A fitted model's guesses.

ML-r²SCAN+rVV10 with HSE06 band edges gives monolayer arsenene supported on Ti(11-20) (remark: this method failed a lab check) an n-type Schottky barrier of 1.40 eV.